{"compound": "PtGeSe", "space_group": "Pca21", "system": "F on Se's site", "method": "ML-HSE06 hybrid DFT", "remark": "further charges may be stable", "transition level ε(1+/0) measured from the VBM [eV]": 0.80}
{"compound": "BeCN2", "space_group": "I-42d", "system": "oxygen-on-nitrogen substitution", "method": "ML-HSE06 hybrid DFT", "remark": "further charges may be stable", "transition level ε(1+/0) measured from the VBM [eV]": 3.26}
{"compound": "ordered Sc0.125Ga0.875N", "space_group": "Cm", "system": "silicon-on-nitrogen substitution", "method": "ML-HSE06 hybrid DFT", "remark": "further charges may be stable", "transition level ε(1+/0) measured from the VBM [eV]": 1.46}
{"compound": "ZrO2", "space_group": "P21/c", "system": "Ti on Zr's site", "method": "ML-r²SCAN with HSE06 band edges", "remark": "further charges may be stable", "transition level ε(1+/0) measured from the VBM [eV]": 0.53}